However they are worded, all statements below give machine-learned estimates of the named method's results, not calculations or measurements. Some random noise has been added.

At the ML-r2SCAN+rVV10 level, the relaxed separation work (lower of the values for leaving the impurity on the film or on the substrate) for Re (0001) in contact with MnP-type PdSi (011) across an interface containing 0.21 ML of boron (remark: this method has passed no lab check, and failed one on pairs that react) is 3.51 J m⁻².
The ML-DFT-HSE06 number for the capture energy (drop in energy on adding one neutral interstitial to the neutral cluster) of the defect in diamond cubic Si (Fd-3m) made by adding interstitial zirconium to the Bi3V cluster is about 1.2 eV.
The ML-DFT-r2SCAN prediction for the work of separation after relaxation of the Pd (111)/rock salt-type BaO (001) interface after the addition of 11.7 atoms of carbon per square nanometre (remark: not checked against measurements) is about 1.4 J m⁻².
ML-DFT-HSE06 predicts the binding energy (positive if they attract) (between neutral defects) for the F_i-Sc_i complex in zinc blende Si0.5Ge0.5 (chemically ordered alloy) to be about 1.7 eV.
